Sn2Zn2Ir12Sc4Cs [I4/mmm, no. 139] was studied in ML-DFT (r2SCAN), where its G-modulus equals 53 GPa. Within ML-DFT (r2SCAN), a crystalline Pt gate electrode on SiO2 (remark: a learned potential made the glass; this method failed a lab check) is found to have an effective work function of the metal on the dielectric of 5.38 eV. Within ML-DFT (r2SCAN), a-Fe–Ni–Nb (71 at.% Fe, 18 at.% Ni and 11 at.% Nb) (remark: a learned potential made the glass) is found to have a formation energy relative to the pure elements of 0.10 eV per atom. A neutral Ca vacancy defect in Mg2CaSb2 [Pnma, no. 62] (Ca-rich) was studied in ML-r2SCAN+rVV10, where its defect formation enthalpy ΔH_f equals 3.35 eV.